Machine-learning estimates for real and hypothetical materials (not first-principles results):

When a neutral S monovacancy in Ca10As2S7 (C2/m, No. 12) (S-rich) is calculated with ML-DFT-r2SCAN, the formation energy is 5.26 eV.
We ran ML-DFT-r2SCAN on a neutral Mn monovacancy in Mn3Zn3Co4Cu2 (Pmm2, No. 25) (Mn-rich) and found that its formation energy is 1.28 eV.
When a neutral N monovacancy in Zr2SiN4 (C2/m, No. 12) (N-rich) is calculated with ML-DFT-r2SCAN, the formation energy is 3.03 eV.
We ran ML-DFT-r2SCAN on a neutral Ca vacancy in Ca3RhSi3 (Cmcm) (Ca-rich) and found that its formation energy is 2.66 eV.
We ran ML-DFT-r2SCAN on a neutral Sc vacancy in Sc7AlC8 (Fm-3m) (Sc-rich) and found that its formation energy is 4.33 eV.
We ran ML-DFT-r2SCAN on a neutral Ni monovacancy in LaNi2Te2 (I4/mmm, No. 139) (Ni-rich) and found that its formation energy is -0.51 eV.
We ran ML-DFT-r2SCAN on a neutral Zr monovacancy in Zr3Co2In2 (Cmmm, No. 65) (Zr-rich) and found that its formation energy is 2.51 eV.
We ran ML-HSE06+D3 on a neutral S monovacancy in Ag2HgSiSeS3 (Pc, No. 7) (S-rich) and found that its formation energy is 1.82 eV.